Neural-network predictions for possibly hypothetical materials

Formula & Symmetry & System & Functional & Frequency below which heat is carried (90%) [cm-1] \\
\hline
MnIn4CS8 & R3m & at 300 K & ML-r²SCAN & 87 \\
Cd₂Na₁₄O₉ & P-3, No. 147 & at a temperature of 300 K & ML-r²SCAN & 131 \\
CaB₂C₂ & I4/mcm, No. 140 & at a temperature of 300 K & ML-r²SCAN & 609 \\
Mn₂PdCoO₆ & Cmmm, No. 65 & at a temperature of 300 K & ML-r²SCAN+U & 231 \\
Ga₃BiO₆ & Cmc2₁, No. 36 & at a temperature of 300 K & ML-r²SCAN+rVV10 & 244 \\
CaC2O5 & P21/c & at 300 K & ML-r²SCAN & 203 \\
VLiS₃ & Pnma, No. 62 & at a temperature of 300 K & ML-r²SCAN & 159 \\
PdScSb & F-43m, No. 216 & at a temperature of 300 K & ML-r²SCAN & 121 \\
ReFr₂Br₆ & Fm-3m, No. 225 & at a temperature of 300 K & ML-r²SCAN+rVV10 & 49.4 \\
CdBeS2 & I-42d & at 300 K & ML-r²SCAN & 118 \\
Li2CdP4O12 & Pnma & at 300 K & ML-r²SCAN & 246 \\
Y₅Rb₆Cs₄F₂₅ & Pnma, No. 62 & at a temperature of 300 K & ML-r²SCAN & 171 \\
MnSbS₂Br & C2/m, No. 12 & at a temperature of 300 K & ML-r²SCAN+rVV10 & 122 \\
MgBaGe₂O₆ & P3m1, No. 156 & at a temperature of 300 K & ML-r²SCAN & 276 \\
NaTi₂As₃O₁₂ & P2/m, No. 10 & at a temperature of 300 K & ML-r²SCAN & 307 \\
Mn₂Hg₂MgTe₅ & I-4m2, No. 119 & at a temperature of 300 K & ML-r²SCAN+rVV10 & 75 \\